Surrogate-model predictions

* cubic Co2MnSi(110)/orthorhombic YGe3(010) stack: surrogate r2SCAN+rVV10 work of separation 3.35 J/m²
* rhombohedral LaAlO3(11-20)/cubic La2Hf2O7(110) stack: surrogate r2SCAN+rVV10 work of separation 0.88 J/m²
* cubic TiN(100)/tetragonal Rb2CaH4(001) stack: surrogate r2SCAN+rVV10 (remark: this method failed a lab check: work of separation) work of separation 0.4 J/m²
* cubic LaTe(100)/monoclinic NbAs2(10-1) stack: surrogate r2SCAN+rVV10 work of separation 1.56 J/m²
* P63/mmc Tm(0001) on P63/mmc Pt2B(0001): surrogate r2SCAN+rVV10 work of separation 4.64 J/m²
* Pm-3m YbHg(111) on F-43m ScAuSn(110): surrogate r2SCAN+rVV10 (remark: this method failed a lab check: work of separation) work of separation 2.03 J/m²
* chalcopyrite ZnSnSb2(101)/tetragonal Zr3GeO8(101) stack: surrogate r2SCAN+rVV10 work of separation 0.96 J/m²
* Fd-3m HfW2(100) on Pna21 CdP2(100): surrogate r2SCAN+rVV10 (remark: this method failed a lab check: work of separation) work of separation 3.32 J/m²